Estimates from a network trained on simulations (not calculations):

ML-r2SCAN+rVV10 run on film of LuS(100) on Sn2S3(001) (remark: this method failed a lab check) finished: ideal work of separation (W_sep) = 1.4 J/m^2
ML-r2SCAN+rVV10 with HSE06 band edges run on BaCl2(101) deposited on MgTiO3(01-12), coincidence cell 2 finished: Ev(film) - Ev(substrate) = -0.1 eV
ML-DFT-r2SCAN run on LiB [P63/mmc, hexagonal] finished: room-temperature resistivity = 16 μΩ cm
ML-DFT-HSE06 run on SrWO4 [P21/c, monoclinic] finished: predicted VBM–CBM gap = 5.4 eV
ML-PBEsol+U run on Ba2NiWO6 [Fm-3m, cubic] finished: static dielectric constant = 21
ML-DFT-r2SCAN run on Ni [P6/mmm], dilute H solute finished: enthalpy of dissolution of the solute from its elemental form = 0.4 eV
an ML model of a dielectric-dependent hybrid+SOC run on PbTi0.5Sn0.5O3–LaScO3 heterointerface on a (001) K0.5Ag0.5Nb0.75Sb0.25O3 substrate (remark: this method failed a lab check) finished: Ev(first layer) - Ev(second layer) = 0.8 eV
ML-DFT-r2SCAN run on Sr2CrNi2MoPt12 [C2, monoclinic] finished: predicted VBM–CBM gap = 0.0 eV
ML-DFT-r2SCAN run on Zn5Cu5Ag4Pt6 [Cm, monoclinic] finished: predicted VBM–CBM gap = 0.0 eV
ML-r2SCAN+rVV10 run on AgZnInSe3 [Cc, monoclinic] finished: heat of formation = -0.6 eV per atom
an ML model of a learned potential run on amorphous Ge29Ga9Si13Se49 finished: density = 4.3 g/cm³
ML-RPBE run on (201)-oriented Mg2Al2In surface [P4/mbm, tetragonal] finished: RPBE ΔE_ads(*S) = -1.7 eV